Si2CN4(100) (Aea2) covered by TaSi2(0001) (P6_422) / ML-r²SCAN+rVV10 with HSE06 band edges (remark: this method failed a lab check) / electron barrier height 3.09 eV
I4/mmm Hf3Te2(001) on Fm-3m MgSe(100) / ML-r²SCAN+rVV10 with HSE06 band edges (remark: this method failed a lab check) / electron barrier height 1.42 eV
AlSb(110) (F-43m) covered by AuSn(10-11) (P6_3/mmc), coincidence cell 2 / ML-r²SCAN+rVV10 with HSE06 band edges (remark: this method failed a lab check) / electron barrier height 1.05 eV
Pm-3m ZrRu(110) on R-3m RbLaO2(0001) / ML-r²SCAN+rVV10 with HSE06 band edges (remark: this method failed a lab check) / electron barrier height 4.11 eV
ZnO(11-20) (P6_3mc) covered by VP(10-10) (P6_3/mmc) / ML-r²SCAN+rVV10 with HSE06 band edges (remark: this method failed a lab check) / electron barrier height -0.03 eV
IrP3(110) (Im-3) covered by Cu3Al(001) (Pmmn) / ML-r²SCAN+rVV10 with HSE06 band edges (remark: this method failed a lab check) / electron barrier height 1.08 eV
BaGeO3(001) (P2_12_12_1) covered by CoSi2(111) (Fm-3m) / ML-r²SCAN+rVV10 with HSE06 band edges (remark: this method failed a lab check) / electron barrier height 0.72 eV
Al2O3(100) (C2/m) covered by NdHg(100) (Pm-3m), coincidence cell 2 / ML-r²SCAN+rVV10 with HSE06 band edges (remark: this method failed a lab check; 4f levels left out) / electron barrier height 1.06 eV